{"compound": "Zr9N8 (zirconium nitride)", "space_group": "#156", "system": "(0001) slab", "method": "ML-r2SCAN meta-GGA", "specific surface energy [J/m2]": 2.12}
{"compound": "Na2AgScCl6 (sodium silver scandium chloride)", "space_group": "#146", "method": "ML-r²SCAN+rVV10", "electron effective mass [mₑ]": 8.1}
{"compound": "non-crystalline 92.5HfO2-7.5Ta2O5 (mol%)", "method": "ML-r²SCAN+rVV10", "remark": "a learned potential made the glass", "Young's modulus of elasticity [GPa]": 145}
{"compound": "Fm-3m Rb2TeCl6(100) on R-3m KPrO2(10-14)", "method": "ML-r²SCAN+rVV10 with HSE06 band edges", "remark": "4f levels left out", "valence band offset E_v(Rb2TeCl6) − E_v(KPrO2) [eV]": -0.79}
{"compound": "non-crystalline As47Ge30Te23", "method": "ML-r²SCAN+rVV10", "remark": "a learned potential made the glass", "formation energy [eV/atom]": 0.10}
{"compound": "GaAs0.1875P0.8125/In0.1875Al0.8125As0.5P0.5 on In0.0625Al0.9375P(001)", "method": "ML-HSE06 with spin–orbit coupling", "remark": "this method failed a lab check", "valence band offset E_v(GaAs0.1875P0.8125) − E_v(In0.1875Al0.8125As0.5P0.5) [eV]": 0.18}
{"compound": "SSe2Zn3", "space_group": "#9", "system": "H_i center, under the most favorable growth conditions for the defect", "method": "ML-r²SCAN with HSE06 band edges", "remark": "further charges may be stable", "formation energy ΔE_f with the Fermi level at the center of the bandgap [eV]": 2.03}
{"compound": "non-crystalline Si0.85Al0.15O1.216N0.473", "method": "ML-r2SCAN meta-GGA", "remark": "a learned potential made the glass", "estimated E_g (with band tails) [eV]": 3.94}
{"compound": "In4S6Se2Zr", "space_group": "#160", "method": "ML-r2SCAN meta-GGA", "direction-averaged phonon thermal conductivity of the isotopically pure crystal at 300 K from the Boltzmann transport equation with r2SCAN [W m-1 K-1]": 2.15}
{"compound": "YB12/Ge(110) Schottky junction", "method": "ML-r2SCAN meta-GGA", "specific interface energy γ_i [J/m2]": 1.47}
{"compound": "monolayer MoSi2N4 on a Ga(010) electrode", "method": "ML-r²SCAN+rVV10", "rigid work of separation [J/m2]": 0.25}
{"compound": "Pt-Ru compound Pt8Ru", "space_group": "#139", "system": "(100) slab", "method": "ML-r2SCAN meta-GGA", "workfunction [eV]": 5.26}